Values estimated by a neural network for materials that may not exist

Q: What does ML-r²SCAN give for LaSiAs (Pnma)?
A: The shear modulus of elasticity is 41.3 GPa.

Q: What does ML-r²SCAN give for Al3Co4 (No. 12)?
A: The ρ(300 K) is 11.4 μΩ cm.

Task: estimate the ML-r²SCAN+U and HSE06 result for Sr3NiO6H6Cl2 (No. 166).
Answer: ε(0) 8.7

Task: estimate the ML-r²SCAN with HSE06 band edges result for tellurium incorporated on the arsenic sublattice (Te_As) in tetragonal As2O5 (remark: further charges may be stable).
Answer: transition level ε(+/0) measured from the VBM 3.10 eV